A (210)-oriented surface of Zn₄O₃S [P4̄3m] was studied in ML-r2SCAN, where its surface energy γ equals 1.12 J/m2.
Within ML-r2SCAN, the (101) surface of Sr3CdGeN4 [Pnna] is found to have a surface energy γ of 0.94 J/m2.
Within ML-r2SCAN, a (202̄1)-oriented surface of Au₂Ga₂Sn [P6₃/mmc] is found to have a surface energy γ of 0.73 J/m2.
A (202̄3)-oriented surface of Sc₃N [P6₂22] was studied in ML-r2SCAN, where its surface energy γ equals 1.50 J/m2.
Within ML-r²SCAN+rVV10, a (110)-oriented surface of Si₂BC₂As [Cmc2₁] is found to have a surface energy γ of 2.21 J/m2.
Within ML-r²SCAN+rVV10, a (210)-oriented surface of EuIn₃ [P4] is found to have a surface energy γ of 0.86 J/m2.
Within ML-r2SCAN, a (101̄0)-oriented surface of Ta₃O [R3̄c] is found to have a surface energy γ of 2.17 J/m2.
Within ML-r²SCAN+rVV10, a (001)-oriented surface of Sc₂Mn₂Al₂SnTe [P42₁2] is found to have a surface energy γ of 0.99 J/m2.